# Estimates from a network trained on simulations for real and hypothetical materials (not calculations)

AgAtS2 (I-42d)
functional: ML-r²SCAN
α_V/3 at 300 K: 16 ppm/°C

GeRa (P212121), (011) facet
functional: an ML model of the study of adsorption in HSE06+D4 (starting from r2SCAN's structures)
adsorption energy of sulfur from HSE06 with the D4 dispersion correction: -2.3 eV

CoNi5 (F-43m), (110) surface
functional: ML-r²SCAN
surface energy: 2.4 J m⁻²

Cu (100)–1L SnSe2 interface
functional: ML-r2SCAN+rVV10 with HSE06 band edges
remark: this method failed a lab check
E_c − E_F at the interface: 0.1 eV